{"formula": "CdAsS3", "sg": "C2/m", "xc": "ML-r2SCAN+rVV10", "elastic constant (C11) [GPa]": 81}